A fitted model's guesses for real and hypothetical materials (not first-principles results)

ML-DFT-r2SCAN predicts that the (101) surface plane of Pt$_{4}$Pd$_{3}$Fe [#139] has a vacuum work function of 4.93 eV.
ML-DFT-r2SCAN gives the (0001) surface plane of NbMn$_{2}$Ti$_{4}$B$_{6}$P$_{3}$ [#148] a vacuum work function of 4.61 eV.
ML-DFT-r2SCAN gives the (01$\bar{1}$) surface plane of Al$_{5}$Ba$_{11}$Si$_{12}$ [#2] a vacuum work function of 2.50 eV.
ML-r2SCAN+rVV10 predicts that the (001) surface of Mg3InS [Pnma] has a vacuum work function of 3.54 eV.
ML-r2SCAN+rVV10 gives the (001) surface of ThSnS [P4/nmm] a vacuum work function of 3.52 eV.
ML-r2SCAN+rVV10 predicts that the (0001) surface plane of silicon monoselenide (SiSe) [#166] has a vacuum work function of 4.52 eV.
ML-DFT-r2SCAN gives the (100) surface plane of Ru$_{3}$La$_{2}$ [#43] a vacuum work function of 2.71 eV.
ML-DFT-PBEsol predicts that the (01-15) surface of Sc3B4 [R-3m] has a vacuum work function of 3.43 eV.
ML-RPBE predicts that the (100) surface plane of Bi$_{2}$Sn$_{5}$Ga$_{2}$ [#12] has a vacuum work function of 3.96 eV.
ML-DFT-r2SCAN gives the (100) surface plane of Ir$_{2}$ThP$_{2}$ [#15] a vacuum work function of 3.76 eV.
ML-DFT-PBEsol gives the (101) surface of Sm12Mn9Ga14Si15Sn2 [Ima2] a vacuum work function of 4.01 eV.
ML-DFT-r2SCAN gives the (11$\bar{2}$0) surface plane of Al$_{5}$Fe [#167] a vacuum work function of 4.21 eV.